Estimates, from a fitted model

Columns: ML-estimated high-frequency dielectric constant; ML-estimated volume per atom V₀ [Å³]; ML-estimated thermal conductivity [W/(m K)]; ML-estimated enthalpy of formation from the elements [eV/at.]
CsCa4B3N6, 3.91 15.19 3.33 -1.2
ZnBr1.88Cl0.12, 3.28 29.5 1.22 -1.2
AgNbSiO5, 4.23 12.35 1.55 -2.5
Ba2Zn2Fe12O22, 4.93 12.15 4.27 -1.9
Na2Zn4S5, 4.55 20.4 2.23 -1.1
CaCu3Si4O12 [Im-3], 3.93 9.32 4.77 -2.5
Ir0.469Rh0.201S2, 12.7 16.58 9.3 -0.49
B3RhS6, 7.3 17.41 8.6 -0.52
Sr2Mg2Fe12O22, 4.83 11.62 4.84 -2.0
FeBr, 4.56 22.2 3.00 -0.57
Yb2ZnSe4, 6.4 25.8 1.72 -1.6
Cl3.92F0.08Ge, 2.68 30.3 1.06 -1.1
Rb2Mg6Zn3Au2F26, 2.07 12.92 1.83 -2.9
Tl3NbSe4 [I-43m], 7.8 29.9 0.330 -0.58
Cs0.4K0.6I, 2.72 47.9 1.07 -1.7
Cs3KFe3I13, 3.96 43.1 0.56 -0.9
Sm6Ti6C2O23, 4.62 12.15 1.61 -3.3
RbBe2Al3O7, 2.55 11.90 4.06 -3.2
MoNCl, 7.5 15.63 25.8 -0.80
Sc3CdBr11, 3.72 30.5 0.85 -1.8
TlBr3, 4.88 33.8 0.433 -0.58
CoN2, 14.6 8.20 40.2 0.24
ScI3, 4.79 38.3 1.24 -1.4
PN [R3m], 5.6 13.22 39.1 -0.04